Estimated by a model fitted to DFT

Calculations on Fd-3m Pd13Te3(111) on Fm-3m InTe(111) with ML-estimated r2SCAN+rVV10 yield a work of separation per unit area of 2.5 J/m^2.
Calculations on Cmmm Nb5B6(010) on Pbca HfO2(010) with ML-estimated r2SCAN+rVV10 (remark: this method failed a lab check: work of separation) yield a work of separation per unit area of 2.9 J/m^2.